Estimated by a model fitted to DFT

{"formula": "4H-SiC", "case": "S on C's site next to S on C's site", "xc": "ML-HSE06", "remark": "shallow levels aren't counted", "transition level above valence band (+1/0) [eV]": 2.82}
{"formula": "α-quartz SiO2", "case": "Sr-on-Si substitution with the F_i defect as its nearest neighbour", "xc": "ML-predicted HSE06", "remark": "shallow levels aren't counted", "-2/-3 thermodynamic level (from VBM) [eV]": 4.39}
{"formula": "zircon (ZrSiO4)", "case": "nearest-neighbor pair of a Sb_Zr substitution and a Br atom occupying an O site", "xc": "estimated HSE06", "remark": "shallow levels aren't counted", "transition level for +2/0 relative to the VBM [eV]": 3.73}
{"formula": "β-Si3N4", "case": "nearest-neighbour pair of the B_Si substitutional defect and the Ta-on-Si substitution", "xc": "ML-predicted HSE06", "remark": "shallow levels aren't counted", "energy of the +1/0 transition above the valence band top [eV]": 0.23}
{"formula": "silicon", "case": "extra, interstitial manganese atom beside a Cu_i interstitial", "xc": "estimated HSE06", "remark": "shallow levels aren't counted", "transition level above valence band (+2/+1) [eV]": 0.52}
{"formula": "wurtzite ZnO", "case": "complex of C at an O site and S substituting for O", "xc": "ML-HSE06", "remark": "shallow levels aren't counted", "E(+1/0) − E_VBM [eV]": 1.02}
{"formula": "monoclinic HfO2", "case": "Ni interstitial beside a N atom occupying an O site", "xc": "ML-estimated HSE06", "remark": "shallow levels aren't counted", "transition level above valence band (+3/+2) [eV]": 1}
{"formula": "rock-salt MgO", "case": "substitutional Be on the Mg sublattice next to Nb on the Mg site", "xc": "ML-predicted HSE06", "remark": "shallow levels aren't counted", "E(+3/+2) − E_VBM [eV]": 2.68}
{"formula": "c-In2O3", "case": "lutetium atom occupying an indium site beside indium in place of one oxygen atom", "xc": "surrogate HSE06", "remark": "shallow levels aren't counted", "+1/0 level relative to the VBM [eV]": 2.29}
{"formula": "α-quartz germanium(IV) oxide", "sg": "P3121", "case": "niobium-on-germanium substitution next to interstitial vanadium", "xc": "estimated HSE06 hybrid DFT", "remark": "shallow levels aren't counted", "charge-state transition level (0/−) referenced to the VBM [eV]": 5.36}
{"formula": "diamond", "case": "substitutional nitrogen on the carbon sublattice paired with a K_i interstitial", "xc": "surrogate HSE06", "remark": "shallow levels aren't counted", "transition level above valence band (+2/+1) [eV]": 1.53}
{"formula": "HfZrO4", "sg": "Pc", "case": "one H atom in an interstitial position and the C_i defect on neighbouring sites, an ordered alloy", "xc": "surrogate HSE06", "remark": "shallow levels aren't counted", "energy of the +5/+3 transition above the valence band top [eV]": 2.81}
{"formula": "α-Al2O3", "sg": "R-3c", "case": "C on O's site next to Nb on Al's site", "xc": "surrogate HSE06", "remark": "shallow levels aren't counted", "0/-1 charge-state transition energy above the VBM [eV]": 5.84}
{"formula": "zinc-blende InP", "case": "extra, interstitial K atom beside interstitial H", "xc": "ML-HSE06", "remark": "shallow levels aren't counted", "E(+2/0) − E_VBM [eV]": 0.92}
{"formula": "wurtzite AlN", "case": "Be on Al's site next to interstitial Ni", "xc": "ML-estimated HSE06", "remark": "shallow levels aren't counted", "E(0/-1) − E_VBM [eV]": 3.43}
{"formula": "β-Ga2O3", "case": "complex of iodine on the oxygen site and substitutional lithium on the gallium sublattice", "xc": "surrogate HSE06", "remark": "shallow levels aren't counted", "+3/+1 ionization level above the VBM [eV]": 1.2}
{"formula": "bulk 2H-WSe2", "case": "1NN complex of the Sn_W substitutional defect with a single H interstitial", "xc": "ML-predicted HSE06", "remark": "shallow levels aren't counted", "transition level above valence band (0/-1) [eV]": 0.19}
{"formula": "rhombohedral LaAlO3", "sg": "R-3c", "case": "interstitial Cr atom and Ta on the Al sublattice on neighbouring sites", "xc": "ML-estimated HSE06", "remark": "shallow levels aren't counted", "+6/+5 thermodynamic level (from VBM) [eV]": 0.31}
{"formula": "2H-MoS2", "case": "vanadium interstitial next to substitutional Fe on the Mo site", "xc": "estimated hybrid DFT (HSE06)", "remark": "shallow levels aren't counted", "(2+/1+) thermodynamic transition level above the valence band edge [eV]": 0.8}
{"formula": "hafnon (HfSiO4)", "case": "single Hf vacancy immediately neighbouring an empty Hf lattice site", "xc": "surrogate HSE06", "remark": "shallow levels aren't counted", "0/-2 thermodynamic level (from VBM) [eV]": 1.81}
{"formula": "hexagonal GaN", "case": "nearest-neighbor pair of lutetium replacing a gallium atom and iron in place of one gallium atom", "xc": "ML-estimated HSE06", "remark": "shallow levels aren't counted", "0/-1 ionization level above the VBM [eV]": 2.69}
{"formula": "cubic Y2O3", "case": "substitutional Hf on the Y sublattice paired with W at an Y site", "xc": "ML-predicted HSE06", "remark": "shallow levels aren't counted", "thermodynamic -1/-2 level above the valence band [eV]": 5.35}
{"formula": "zinc-blende ZnS", "case": "Fe_Zn-V_Zn pair", "xc": "ML-HSE06", "remark": "shallow levels aren't counted", "position of the 0/-1 level above the VBM [eV]": 0.7}
{"formula": "m-ZrO2", "case": "complex of substitutional aluminum on the zirconium sublattice and iron substituting for zirconium", "xc": "ML-estimated HSE06", "remark": "shallow levels aren't counted", "energy of the -1/-2 transition above the valence band top [eV]": 1.59}
{"formula": "rutile TiO2", "case": "As at a Ti site paired with interstitial N", "xc": "ML-estimated HSE06", "remark": "shallow levels aren't counted", "transition level above valence band (+5/+4) [eV]": 0.32}
{"formula": "SiGe, ordered as zinc blende (the real alloy is random)", "case": "complex of a missing silicon atom and an extra, interstitial copper atom", "xc": "estimated HSE06", "remark": "shallow levels aren't counted", "transition level above valence band (+1/0) [eV]": 0.04}
{"formula": "zinc-blende CdTe", "case": "nearest-neighbor pair of an extra, interstitial Be atom and substitutional La on the Cd sublattice", "xc": "surrogate HSE06", "remark": "shallow levels aren't counted", "transition level above valence band (+3/+1) [eV]": 1.09}
{"formula": "CuAu-type InGaAs2", "case": "vacant As site next to the Na_Ga substitutional defect, an ordered alloy", "xc": "surrogate HSE06", "remark": "shallow levels aren't counted", "+1/-1 ionization level above the VBM [eV]": 0.13}
{"formula": "sinoite (Si2N2O)", "case": "one S atom in place of a host N atom adjacent to one Be atom in an interstitial position", "xc": "estimated HSE06", "remark": "shallow levels aren't counted", "transition level above valence band (+3/+1) [eV]": 2.68}
{"formula": "crystalline InGaZnO4, with Ga and Zn ordered in rows", "case": "complex of a S atom occupying an O site and substitutional Zr on the In sublattice", "xc": "ML-HSE06", "remark": "shallow levels aren't counted", "transition level above valence band (+3/+1) [eV]": 0.86}
{"formula": "tetragonal SrTiO3", "case": "C on O's site next to interstitial Cl", "xc": "estimated HSE06", "remark": "shallow levels aren't counted", "0/-1 level relative to the VBM [eV]": 2.72}
{"formula": "rutile SnO2", "sg": "P42/mnm", "case": "Ti_Sn-V_O complex", "xc": "ML-predicted HSE06", "remark": "shallow levels aren't counted", "+2/+1 level relative to the VBM [eV]": 2.65}